Formula; Space group; Case; Theory; Remark; Formation energy with Fermi level in mid gap [eV]
GaAlO3; C2/m; Zn on Ga's site, in the growth that favours it most; ML-r²SCAN with HSE06 band edges; further charges may be stable; 1.0
GaAl3O6; Pc; interstitial H, in the growth that favours it most; ML-r²SCAN with HSE06 band edges; further charges may be stable; 1.4